CuGaNiSr (P-3m1, #164) / ML-r²SCAN / shear modulus G: 30.7 GPa
Sc2Pt on AlGaN2(0001) / ML-r²SCAN / energy per unit interface area: -0.70 J m-2
Pt(001) on an α-cristobalite-structured SiO2(001) substrate / ML-r2SCAN+rVV10 with HSE06 band edges / n-type Schottky barrier height: 4.06 eV
InAsP (P content 93.75%)/AlAsSb (Sb content 50%) heterojunction on InP(001) / ML-HSE06+SOC (remark: this method failed a lab check) / Ec(second layer) - Ec(first layer): 0.64 eV
CoIn8(001) surface (P4/nbm, #125) / ML-r2SCAN+rVV10 / workfunction: 4.09 eV
Na2GeAs2 (Ibam) / ML-r2SCAN+rVV10 / predicted band-gap energy: 0.63 eV
Al–B–Si–O–N glass (25.5 at.% Al, 10.5 at.% B, 4.5 at.% Si, 52.3 at.% O and 7.1 at.% N) / ML-r2SCAN+rVV10 (remark: a learned potential made the glass) / elastic modulus (E): 126 GPa
yttrium niobate (YNbO4) (C2/c, #15), Fe substituting for Nb / ML-HSE06 (remark: further charges may be stable) / acceptor ionization energy (0/−): 1.50 eV
interface between NiAs and AlGaSb2(110) / ML-r²SCAN / energy per unit interface area: 0.61 J m-2
Ag2Au15In2Ti(32-1) surface (C2/m, #12) / ML-RPBE / *OH adsorption energy ΔE from RPBE: -0.54 eV
In0.25Ga0.75As/In0.125Al0.875As0.125P0.875 on GaAs(110) / ML-HSE06+SOC (remark: this method failed a lab check) / Ev(first layer) - Ev(second layer): 0.94 eV
praseodymium cobaltite (PrCoO3) (Pnma, #62) / ML-r2SCAN+U (remark: without LO-TO splitting) / highest-frequency Γ mode without LO–TO splitting: 659 1/cm